To the reader: each result here is what a machine-learned model estimates the named functional would give, not a calculation or measurement. Some random noise has been added.

For the solute segregation energy (energy with the dopant at its preferred interface site less that with it in the semiconductor) of an extra Cl atom between lattice sites at the interface of VGe2 (CrSi2 type) on Si(001) (remark: an idealized interface), ML-estimated r2SCAN yields about -3.8 eV.
Note on one Zr atom in an interstitial position located at the Si(111)/AgZn boundary (remark: an idealized interface): solute segregation energy (energy with the dopant at its preferred interface site less that with it in the semiconductor) with ML-estimated r2SCAN is about -2.0 eV.
Next is a single Ag interstitial at the junction of Ti (hcp) and Si(110) (remark: an idealized interface), where ML-estimated r2SCAN puts the segregation energy (negative when the best interface site is more stable than a site inside the semiconductor) at -2.3 eV.
The short answer is that the ML-estimated r2SCAN solute segregation energy (energy with the dopant at its preferred interface site less that with it in the semiconductor) for a single Se atom replacing Si at the interface of Si(111) with an overlayer of Au3Zn (remark: an idealized interface) is -1.46 eV.
The ML-estimated r2SCAN functional places the energy of segregation (dopant at the optimal interface site minus dopant in the semiconductor) for the Fe interstitial located at the Si3Ge(001)/amorphous Y2Zr2O7 boundary (remark: an idealized interface; a learned potential made the glass) at -0.7 eV.
Note that the ML-estimated r2SCAN segregation energy per dopant atom for a single P atom replacing Si placed at the RuO2-on-Si(110) interface (remark: an idealized interface) is -0.70 eV.
For reference, the ML-estimated r2SCAN solute segregation energy (energy with the dopant at its preferred interface site less that with it in the semiconductor) for a single Cu interstitial at the interface between Pt2Sn3 and Si(001) (remark: an idealized interface) is -1.8 eV.
The best-site segregation energy (interface minus semiconductor interior) that ML-estimated r2SCAN assigns to the P-on-Si substitution at the Si(110) face beneath a layer of BaGe6 (relaxed from COD 4341768) (remark: an idealized interface) is about -1.2 eV.
The ML-estimated r2SCAN result for the segregation energy per dopant atom of Te occupying one Si site at the interface between V and SiGe(110) (remark: an idealized interface) is about -2.3 eV.
Question: For a single Bi atom replacing Ge placed at the amorphous PrYO3-on-Ge(001) interface (remark: an idealized interface; a learned potential made the glass), what is the interfacial dopant segregation energy in ML-estimated r2SCAN? Answer: -2.28 eV.
The ML-estimated r2SCAN number for the interface segregation energy (lowest-energy interface site minus semiconductor bulk site) of the GdSi2/Si(110) heterointerface hosting As at a site normally held by Si (remark: an idealized interface) is -1.39 eV.
